Calculated results with some random noise added

{"formula": "HfO2", "sg": "Pca21", "case": "Sc on the Hf site paired with a Ta atom occupying a Hf site", "xc": "approximate HSE06", "remark": "the host may rearrange around Sc_Hf(+1)", "Fermi-level-dependent binding energy at the host's own trapped hole's level [eV]": -0.16}
{"formula": "4H-SiC", "case": "Ge_Si-H_i complex", "xc": "approximate HSE06", "binding energy (positive if they attract) (Ge_Si(0) + H_i(+1) → Ge_Si–H_i(+1)) [eV]": -0.17}
{"formula": "sapphire (Al2O3)", "case": "C_O-N_O pair", "xc": "approximate HSE06", "(+1/0) level measured from the valence band maximum [eV]": 3.68}